{"compound": "Y4Cu2O7", "space_group": "C2/m", "method": "ML-HSE06", "estimated E_gap [eV]": 3.6}
{"compound": "B5C38N5", "space_group": "Cm", "method": "ML-HSE06", "estimated E_gap [eV]": 0.2}
{"compound": "K2Hf3Cd2In2O13", "space_group": "P-1", "method": "ML-DD-r2SCANH with spin-orbit coupling", "estimated E_gap [eV]": 4.6}
{"compound": "CuNb3O6", "space_group": "P63/mcm", "method": "ML-HSE06", "estimated E_gap [eV]": 0.0}